These calculated values have been blurred a little, so none is exact.

For the junction between In0.1875Al0.625Ga0.1875As and AlAs on GaAs(001), approximate HSE06 + spin-orbit coupling gives the conduction band discontinuity ΔEc (positive if higher in the second layer) as -0.12 eV.
The approximate HSE06 + spin-orbit coupling conduction band discontinuity ΔEc (positive if higher in the second layer) for MgS0.9375Se0.0625/Zn0.375Mg0.625S on GaAs(110) is about -0.5 eV.
Q: What is the approximate HSE06 + spin-orbit coupling conduction band discontinuity ΔEc (positive if higher in the second layer) for the junction between InAlAs (In fraction 0.1875) and Ge on Ge(110) (remark: this method failed a lab check: barrier for electrons)? A: about -0.09 eV.
For β-Al0.5In0.25Ga1.25O3/β-AlIn0.25Ga0.75O3 on β-Ga2O3(001), we find the approximate dielectric-dependent hybrid + spin-orbit coupling conduction band discontinuity ΔEc (positive if higher in the second layer) to be about 0.54 eV.
In this work, the conduction band discontinuity ΔEc (positive if higher in the second layer) for the junction between AlGaAs (Al fraction 0.75) and AlAsP (P fraction 0.0625) on GaAs(001) at the approximate HSE06 + spin-orbit coupling level is about -0.3 eV.
Entry for the junction between AlAsSb (Sb fraction 0.625) and In0.125Al0.875As0.9375Sb0.0625 on InP(001): approximate HSE06 + spin-orbit coupling conduction band discontinuity ΔEc (positive if higher in the second layer) = about -0.09 eV.
According to approximate dielectric-dependent hybrid + spin-orbit coupling, the conduction band discontinuity ΔEc (positive if higher in the second layer) for CaHf0.75Sn0.25O3/LaScO3 on CaHf0.75Sn0.25O3(001) (remark: this method failed a lab check: barrier for electrons) equals about 0.21 eV.
Here the conduction band discontinuity ΔEc (positive if higher in the second layer) for the junction between Mg0.3125Cd0.125Zn0.5625O and CdZnO (Cd fraction 0.25) on ZnO(0001) is given by approximate HSE06 + spin-orbit coupling as -0.53 eV.
